A fitted model's guesses for materials that may not exist (not simulated directly):

With ML-r2SCAN+rVV10 with HSE06 band edges, we obtain for a Ge substitutional on S in Ag2SnSe2S (Cmc2_1, No. 36) (defect formation energy minimized over growth conditions) (remark: further charges may be stable) a formation energy with Fermi level in mid gap of 1.3 eV. With ML-r2SCAN with HSE06 band edges, we obtain for interstitial H in Al4SiC4 (P63mc) (in the growth that favours it most) (remark: further charges may be stable) a formation energy with Fermi level in mid gap of 1.2 eV. With ML-r2SCAN with HSE06 band edges, we obtain for a Ge substitutional on As in FeSi4As4 (P1, No. 1) (defect formation energy minimized over growth conditions) (remark: further charges may be stable) a formation energy with Fermi level in mid gap of 0.8 eV. With ML-r2SCAN with HSE06 band edges, we obtain for Pd on Cu's site in RbCu2VS4 (Ama2) (in the growth that favours it most) (remark: further charges may be stable) a formation energy with Fermi level in mid gap of 0.8 eV. With an ML model of the study of a defect (r2SCAN+rVV10, against HSE06's band edges), we obtain for a H interstitial defect in As2Te2S (R-3m, No. 166) (remark: further charges may be stable) a defect's formation energy in mid-gap, under the growth that favours it of 1.4 eV. Calculations on K on Ba's site in Ba2P2O7 (C2/m) (in the growth that favours it most) with ML-r2SCAN with HSE06 band edges (remark: further charges may be stable) yield a formation energy with Fermi level in mid gap of -0.7 eV. With ML-r2SCAN with HSE06 band edges, we obtain for antisite F on the Ag sublattice in Ag2PtF6 (C2, No. 5) (defect formation energy minimized over growth conditions) (remark: further charges may be stable) a formation energy with Fermi level in mid gap of 0.9 eV. Calculations on a Ba vacancy in Ba2Sn12P6SeO28 (I222, No. 23) (defect formation energy minimized over growth conditions) with ML-r2SCAN+rVV10 with HSE06 band edges (remark: further charges may be stable) yield a formation energy with Fermi level in mid gap of 0.5 eV. With an ML model of the study of a defect (r2SCAN, against HSE06's band edges), we obtain for Ni on Al's site in GaAl7N8 (Cm) (remark: further charges may be stable) a defect's formation energy in mid-gap, under the growth that favours it of 3.2 eV. With an ML model of the study of a defect (r2SCAN+rVV10, against HSE06's band edges), we obtain for interstitial B in Hg3CdTe4 (P-43m) (remark: further charges may be stable) a defect's formation energy in mid-gap, under the growth that favours it of 2.2 eV. With ML-r2SCAN with HSE06 band edges, we obtain for a N substitutional on S in hexaindium heptasulfide (P2_1/m, No. 11) (defect formation energy minimized over growth conditions) (remark: further charges may be stable) a formation energy with Fermi level in mid gap of 2.2 eV. With ML-r2SCAN with HSE06 band edges, we obtain for N on Se's site in MgZn2Se3 (Cc) (in the growth that favours it most) (remark: further charges may be stable) a formation energy with Fermi level in mid gap of 1.6 eV. With ML-r2SCAN with HSE06 band edges, we obtain for In vacancy in AgInSe2 (I-42d) (in the growth that favours it most) (remark: further charges may be stable) a formation energy with Fermi level in mid gap of 2.1 eV. Calculations on a Zn interstitial defect in gallium orthotantalate (P2/c, No. 13) with an ML model of the study of a defect (r2SCAN, against HSE06's band edges, with one trapped carrier's self-interaction removed) (remark: further charges may be stable) yield a defect's formation energy in mid-gap, under the growth that favours it of 0.4 eV. Calculations on a S substitutional on Se in CuGaTeSe (Cc, No. 9) (defect formation energy minimized over growth conditions) with ML-r2SCAN+rVV10 with HSE06 band edges (remark: further charges may be stable) yield a formation energy with Fermi level in mid gap of 0.2 eV. With ML-r2SCAN with HSE06 band edges, we obtain for a N vacancy in ZnAl2GeN4 (Pc, No. 7) (defect formation energy minimized over growth conditions) (remark: further charges may be stable) a formation energy with Fermi level in mid gap of 2.4 eV.